# Values estimated by a neural network for possibly hypothetical materials (not first-principles results)

1. Mg2HgGeTeS3 (space group Cm), 300 K: ML-DFT-r2SCAN isotopically pure lattice thermal conductivity 1.48 W/(m K)
2. FrNi2Te3 (space group P-3m1), temperature: 300: ML-r²SCAN+rVV10 mean lattice thermal conductivity with one isotope of each element at 300 K by the Boltzmann equation in r2SCAN 1.44 W/(m K)